Approximate values: calculated results with some random noise added.

Applied to interstitial carbon diffusion in aluminum arsenide (AlAs) (q=0, unpaired electrons: 2) (remark: The search reached its limit of time before it had tried every likely hop, so a lower path is likelier than usual; If the spin changes on the way, to 0 unpaired electrons, the barrier in r2SCAN could be as low as 0.93 eV; If the spin changes on the way, to 0 unpaired electrons, the barrier in HSE06 could be as low as 0.80 eV), approximate hybrid DFT (HSE06) gives the migration barrier (in all three dimensions) as 1.42 eV.
The approximate r2SCAN+rVV10 value of the unrelaxed work of separation for the single-layer BiOCl/Bi(0001) interface is about 0.20 J/m².
Using approximate hybrid DFT (HSE06), we find that the top of the highest hop in which the guest moves for vacancy-assisted diffusion of substitutional beryllium on zinc sites in zinc telluride (ZnTe) (q=-2) is about 1.97 eV.
The approximate DFT (r2SCAN) unrelaxed work of separation for the a-SiO₂/Pt₃Ag interface (remark: a learned potential made the glass) is 0.88 J/m².
The work of separation that approximate r2SCAN+rVV10 assigns to a Cu(111)/IrSi(010) stack is 3.27 J/m².
When vacancy-assisted diffusion of substitutional silicon on zinc sites in zinc selenide (ZnSe) (q=0) is treated with approximate DFT (r2SCAN), the top of the highest hop in which the guest moves is about 2.46 eV.
Entry for P_{N}–Fᵢ in gallium nitride (GaN) (remark: F_i can rearrange into a lower defect): approximate hybrid DFT (HSE06) binding energy (positive if they attract) (between neutral defects) = -0.1 eV.
The approximate hybrid DFT (HSE06) number for the transition level above valence band (0/-2) of Sr on La's site next to interstitial H in rhombohedral LaAlO3 (R-3c) is 4.51 eV.
This section concerns Ge_{Zr}–Ti_{Zr} in monoclinic zirconium dioxide, whose transition level above valence band (+1/0) in approximate DFT (r2SCAN) is -0.20 eV.
For a cubic RbI(100)/orthorhombic PbZrO₃(001) heterostructure, the approximate r2SCAN+rVV10 with HSE06 band edges conduction offset (film less substrate) is about 1.33 eV.
With exchange and correlation described by approximate DFT (r2SCAN), the segregation energy at the deepest site for Pt in Ag at 450 K is about 0.19 eV.
What does approximate r2SCAN+rVV10 with HSE06 band edges give for the conduction offset (film less substrate) of F-43m GaP(110) on F-43m ZnS(110)? about 0.27 eV.
For Ta migration by the vacancy mechanism in Rh (Fm-3m, fcc, on Rh's site, paired with a vacancy of Rh), the vacancy formation energy at the approximate DFT (r2SCAN) level of theory is 2.22 eV.
The approximate r2SCAN+rVV10 with HSE06 band edges result for the hole barrier from the lower sheet into the upper of 1L-In2Se3-oct/1L-HfNI (remark: unreliable, as it has next to no gap; this method failed a lab check: barrier for holes) is 0.70 eV.
